amorphous Al43La33Si24 oxide was studied in ML-r2SCAN (remark: a learned potential made the glass), where its formation energy equals -3.31 eV per atom. Within ML-r2SCAN, amorphous 43.9Al2O3–44.6SiO2–11.5TiO2 (mol%) (remark: a learned potential made the glass) is found to have a formation energy of -3.05 eV per atom. amorphous Si14Sb6Ga10Te70 was studied in ML-r2SCAN+D3 (remark: a learned potential made the glass), where its formation energy equals -0.04 eV per atom. amorphous Ta45Si43Fe12 oxynitride with 38% N was studied in ML-r2SCAN (remark: a learned potential made the glass), where its formation energy equals -2.06 eV per atom. Within ML-r2SCAN+D3, amorphous Ge33As21S42Se4 (remark: a learned potential made the glass) is found to have a formation energy of -0.13 eV per atom. amorphous Ge14Si4S82 was studied in ML-r2SCAN+D3 (remark: a learned potential made the glass), where its formation energy equals -0.15 eV per atom. amorphous Si0.83Mg0.17O1.198N0.421 was studied in ML-r2SCAN (remark: a learned potential made the glass), where its formation energy equals -2.35 eV per atom. Within ML-r2SCAN+D3, amorphous Si18Ga6Te71Se5 (remark: a learned potential made the glass) is found to have a formation energy of -0.02 eV per atom. amorphous Ge19Si4S77 was studied in ML-r2SCAN+D3 (remark: a learned potential made the glass), where its formation energy equals -0.21 eV per atom. Within ML-r2SCAN+D3, amorphous Ga12As8Se70S10 (remark: a learned potential made the glass) is found to have a formation energy of -0.12 eV per atom. Within ML-r2SCAN, amorphous Mg52Ge48 oxynitride with 27% N (remark: a learned potential made the glass) is found to have a formation energy of -2.00 eV per atom. amorphous 81SiO2–19TiO2 (mol%) was studied in ML-r2SCAN (remark: a learned potential made the glass), where its formation energy equals -2.94 eV per atom. amorphous Si16Te56Sb28 was studied in ML-r2SCAN+D3 (remark: a learned potential made the glass), where its formation energy equals 0.00 eV per atom. Within ML-r2SCAN, amorphous 34.2La2O3–61.7SiO2–4TiO2 (mol%) (remark: a learned potential made the glass) is found to have a formation energy of -3.40 eV per atom. amorphous Si53Ta33Y14 oxynitride with 23% N was studied in ML-r2SCAN (remark: a learned potential made the glass), where its formation energy equals -2.55 eV per atom. amorphous Ge0.92Al0.05Sc0.03O1.377N0.388 was studied in ML-r2SCAN (remark: a learned potential made the glass), where its formation energy equals -1.79 eV per atom. Within ML-r2SCAN, amorphous Si0.59Ta0.32La0.09O1.538N0.385 (remark: a learned potential made the glass) is found to have a formation energy of -2.56 eV per atom. Within ML-r2SCAN+D3, amorphous Ge24S76 (remark: a learned potential made the glass) is found to have a formation energy of -0.18 eV per atom. Within ML-r2SCAN+D3, amorphous Si11Sb11S78 (remark: a learned potential made the glass) is found to have a formation energy of -0.21 eV per atom. Within ML-r2SCAN+D3, amorphous Sb14Ge7S79 (remark: a learned potential made the glass) is found to have a formation energy of -0.07 eV per atom. Within ML-r2SCAN, amorphous La68Si32 oxynitride with 33% N (remark: a learned potential made the glass) is found to have a formation energy of -2.73 eV per atom. Within ML-r2SCAN, amorphous S89Mg11 oxynitride with 14% N (remark: a learned potential made the glass) is found to have a formation energy of -1.91 eV per atom. Within ML-r2SCAN+D3, amorphous Si34Se66 (remark: a learned potential made the glass) is found to have a formation energy of -0.39 eV per atom. amorphous 34.3Y2O3–50.7SrO–14.9Al2O3 (mol%) was studied in ML-r2SCAN (remark: a learned potential made the glass), where its formation energy equals -3.34 eV per atom. amorphous Ge31Si3Te66 was studied in ML-r2SCAN+D3 (remark: a learned potential made the glass), where its formation energy equals 0.06 eV per atom. Within ML-r2SCAN, amorphous 64.3Al2O3–26.1MgO–9.6La2O3 (mol%) (remark: a learned potential made the glass) is found to have a formation energy of -3.17 eV per atom. Within ML-r2SCAN+D3, amorphous Sb26Ge12Si10Se52 (remark: a learned potential made the glass) is found to have a formation energy of -0.18 eV per atom. Within ML-r2SCAN, amorphous Si0.34Sc0.31Al0.24La0.11O1.094N0.384 (remark: a learned potential made the glass) is found to have a formation energy of -2.78 eV per atom. amorphous 36.6Al2O3–25.9Sc2O3–16.1Ta2O5–21.4SiO2 (mol%) was studied in ML-r2SCAN (remark: a learned potential made the glass), where its formation energy equals -3.22 eV per atom. amorphous As50Sb12Se38 was studied in ML-r2SCAN+D3 (remark: a learned potential made the glass), where its formation energy equals 0.01 eV per atom. Within ML-r2SCAN, amorphous 94.2SiO2–5.8Sc2O3 (mol%) (remark: a learned potential made the glass) is found to have a formation energy of -2.98 eV per atom. Within ML-r2SCAN+D3, amorphous Ge24Ga49As27 (remark: a learned potential made the glass) is found to have a formation energy of -0.33 eV per atom.